Properties predicted by machine learning for known or invented materials (not calculations)

Within ML-r²SCAN with HSE06 band edges, Er5Ga3 on InGaP2(001) (remark: this method failed a lab check; 4f levels left out) is found to have an electron barrier of 0.50 eV. Within ML-r²SCAN with HSE06 band edges, the MgIn/InP(001) interface (remark: this method failed a lab check) is found to have an electron barrier of 0.16 eV. Within ML-r²SCAN with HSE06 band edges, the α-FeSi2/AlN(000-1) interface (remark: this method failed a lab check) is found to have an electron barrier of 1.00 eV. the Mo2B/Si(110) interface, with Ba segregated at the interface was studied in ML-r²SCAN with HSE06 band edges (remark: this method failed a lab check), where its electron barrier equals 0.30 eV.